{"formula": "orthorhombic AgCdFeO₄", "sg": "Cmcm", "case": "(010)-oriented surface", "xc": "ML-r2SCAN+U+rVV10", "VBM depth below vacuum [eV]": 6.50}
{"formula": "tetragonal CuTa₂O₆", "sg": "P4₂/mnm", "xc": "ML-r²SCAN", "mean linear CTE at room temperature [10⁻⁶/K]": 5.6}
{"formula": "SrPt5", "sg": "P6/mmm", "case": "(10-10) surface", "xc": "an ML model of the study of adsorption in HSE06+D4 (starting from r2SCAN's structures)", "N* adsorption energy ΔE_ads (hybrid DFT, HSE06+D4) [eV]": 0.48}
{"formula": "rhombohedral NaTa(BO₃)₂", "sg": "R-3", "xc": "ML-r2SCANh", "static dielectric constant ε0": 10.6}